Neural-network predictions for possibly hypothetical materials:

We ran ML-r2SCAN meta-GGA on a (0001) slab of Cu$_2$AlO$_2$ (#164) and found that its E$_{surf}$ is 1.0 J/m^2.
When a (101) slab of La$_2$CuAs$_3$O (#62) is calculated with ML-r2SCAN meta-GGA, the E$_{surf}$ is 0.8 J/m^2.